Machine-learning estimates, not calculations

ZrSi (001) (Cmcm)/SiS2 (100) (Ibam) | ML-estimated r2SCAN+rVV10 (remark: this method failed a lab check: work of separation) | work of interfacial separation 0.9 J/m^2
TlI (001) (Cmcm)/CdS (10-10) (P6_3mc) | ML-estimated r2SCAN+rVV10 | work of interfacial separation 0.5 J/m^2